According to ML-r2SCAN+rVV10 with HSE06 band edges, an YOF(0001)/cubic LaAlO3(110) stack has a valence offset (film less substrate) of -0.5 eV. At the ML-DFT (r2SCAN) level, CeVSe3 in Cmcm shows a predicted band gap of 0.0 eV. According to ML-DFT (r2SCAN), Ca6Al3P8N18 in P1 has a hole mass of 4 m_e. At the ML-r2SCAN+rVV10 with HSE06 band edges level, Fd-3m LaPt2(110) on P4/nmm SrTiN2(001) (remark: this method failed a lab check) shows an electron barrier of 0.2 eV. According to ML-hybrid DFT (HSE06), Mg7BeZn7Se15 in Cmc21 has an electronic permittivity of 5.1. At the ML model of a dielectric-dependent hybrid with spin–orbit coupling level, Ba0.5Sr0.5HfO3/PbTiO3, (001) orientation, at the in-plane lattice constant of PbSnO3 (remark: this method failed a lab check) shows a hole barrier from the first layer into the second of -1.5 eV. According to ML-r2SCAN+rVV10 with HSE06 band edges, a Re(10-10) contact to α-In2Se3 monolayer (tetrahedral In down) (remark: this method failed a lab check) has an electron barrier of 0.3 eV. According to ML-DFT (r2SCAN), non-crystalline La0.57Si0.43O0.86N0.57 (remark: a learned potential made the glass) has a formation energy of -2.6 eV/atom. At the ML-r2SCAN+rVV10 level, bilayer CrPS4 (remark: this method failed a lab check) shows a work of separation of 0.25 J/m². At the ML-r2SCAN+rVV10 level, the TiC(100)/Ba2Bi2O5(10-1) interface (remark: this method failed a lab check) shows a work of separation of 0.8 J/m². At the ML-r2SCAN+rVV10 level, amorphous Ge27Sb26Si10Te37 (remark: a learned potential made the glass) shows a formation energy of 0.1 eV/atom. At the ML-DFT (r2SCAN) level, Ba6GeBi3As2 in Fdd2 shows an energy of formation of -1.1 eV/atom. According to ML-r2SCAN+rVV10, a ZrSiTe contact to PtSe2 monolayer has a unrelaxed work of separation of 0.3 J/m². At the ML-r2SCAN with HSE06 band edges level, Ni substituting for Bi (Ni_Bi) in BaBi2O6 in P-31m (remark: further charges may be stable) shows a transition level above valence band (0/-1) of 2.2 eV. According to ML-r2SCAN with HSE06's shift, non-crystalline Se67Te25Ag8 (remark: a learned potential made the glass; this method failed a lab check) has a predicted Tauc gap of 0.7 eV. According to ML-HSE06 with spin–orbit coupling, In0.1875Al0.0625Ga0.75As/In0.3125Al0.6875As, (001) orientation, at the in-plane lattice constant of GaP (remark: this method failed a lab check) has an electron barrier from the first layer into the second of -0.2 eV. According to ML-r2SCAN with HSE06's shift, amorphous Ti39Ge33N28 oxide (remark: a learned potential made the glass; this method failed a lab check) has a predicted Tauc gap of 4.2 eV. At the ML-r2SCAN+rVV10 level, the MgCl2(0001)/FeSn(20-21) interface (remark: this method failed a lab check) shows a work of separation of 0.2 J/m². According to ML-r2SCAN+rVV10, AuAl3As2Se2 in P1 has a bulk modulus of 68 GPa. At the ML-DFT (r2SCAN) level, the (0 0 1) face of Co12BP11 in P1 shows a work function of 5.1 eV. According to ML-DFT (r2SCAN), Ag6InGa2 in P-1 has a bulk modulus of 88 GPa. According to ML-DFT (r2SCAN), the (1 1 -2) face of V9S11 in C2/m has a surface energy of 0.8 J/m2. According to ML-r2SCAN+rVV10, C17H14Cl2O3 in P-1 has a hole mass of 10 m_e. According to ML-DFT (r2SCAN), As and Cr on each other's sites in BaCr2As2 in I4/mmm (charge: 0) has an energy to exchange two nearby atoms of 4.0 eV.